| Formula | Space group | Functional | Mean electron mass [m_e] |
|---|---|---|---|
| C2H3CuN4 | P2_1/c | ML-r2SCAN+rVV10 | 2.19 |